Estimates, from a fitted model

For each compound: ML-estimated total thermal conductivity [W/m·K]; ML-estimated Young's modulus [gigapascals]; ML-estimated melting temperature T_m [K]
KTlSe2 = 0.73 31 870
O5Rb2Sn2 = 3.17 90 1500
SiH11C4I = 2.43 9 320
As0.6Ge0.4 = 5.9 65 900
ZnSnP₁.₈N₀.₂ = 3.82 100 1200
K₇Cd₄P₅ = 1.84 36 1000
CrNiS2 = 2.44 120 1300
AgHgTeBr = 0.327 20 720
CuCr1.11Sn0.89S4 = 1.33 90 1200
NdSN (F4̄3m) = 3.62 120 1600
Ba₀.₈₂Sr₀.₁₈F₂ = 3.13 69 1500
Na5InO4 (Pbca) = 3.95 68 1300
Yb₁.₈₁Sc₀.₁₉Si₂O₇ = 4.22 190 2200
ScNiP = 6.8 230 1900
Ba₄GdB₃O₁₀ (Cm) = 1.52 90 1800
LaNi8Sb5 = 9.8 150 1500
Yb₃B₅O₁₂ = 7.6 240 1900
Lu₂EuTe₄ = 0.98 56 1700
K3Fe2S4 = 2.66 31 1100
CeMn₂Sb₂ = 3.03 70 1500
RbEuOs₂O₆ = 3.36 170 1600
YbP₂Pd₄ = 10.1 120 1400
Cu₂SnO₃ = 4.18 80 1300
EuIF (Pnma) = 1.24 43 1200
Sn3AlAgO8 (P-1) = 4.41 180 1700
Cs₃Na₃MnTe₄ = 0.65 20 1000
Sm₂Ge₂S₇ = 1.15 61 1300
Tl₀.₉Ga₀.₁ = 24.5 16 500
MoSbY = 6.7 140 2000
Ca2.958Mn0.003Fe0.099Tm1.94Si3O11.9S0.1 = 3.37 160 1900
Nd₂Si₂S₇ = 1.00 63 1400
Cs₃MgCl₅ = 0.57 20 870